Machine-learning estimates, not calculations

He(i) migration in zinc blende ZnTe (No. 216) (q = 0) was studied in ML-predicted DFT-HSE06, where its migration barrier equals 0.67 eV. S migration by the vacancy mechanism in Y3Al5O12 (Ia-3d) (garnet, on O's site, paired with a vacancy of O, charge +2) was studied in ML-DFT-HSE06, where its migration barrier equals 1.8 eV. As(i) migration in tetragonal STO (No. 140) (q = +5) was studied in ML-predicted DFT-r2SCAN, where its migration barrier equals 1.73 eV. Within estimated DFT-r2SCAN, Hf(i) migration in zinc blende gallium phosphide (No. 216) (q = +4) is found to have a migration barrier of 1.97 eV. Within ML-DFT-r2SCAN, Be(i) migration in rutile germania (No. 136) (q = +2) is found to have a migration barrier of 0.73 eV. N(i) migration in monoclinic zirconium dioxide (No. 14) (q = -1) was studied in surrogate DFT-r2SCAN, where its migration barrier equals 2.01 eV. Within surrogate DFT-r2SCAN, Be migration by the interstitial mechanism in CdTe (F-43m) (zinc-blende, charge +2) is found to have a migration barrier of 0.72 eV. Sn(i) migration in zinc blende ZnS (No. 216) (q = +1) was studied in estimated DFT-HSE06, where its migration barrier equals 0.83 eV.